## CuSbS₃ in R3̄, antimony-site tellurium
ML-DD-RSH-CAM results
remark: further charges may be stable
(1+/0) defect level above the top of the valence band: 0.9 eV

## V₂O₅ in C2/m, vanadium-site molybdenum
ML-HSE06 results
remark: further charges may be stable
(1+/0) defect level above the top of the valence band: 2.5 eV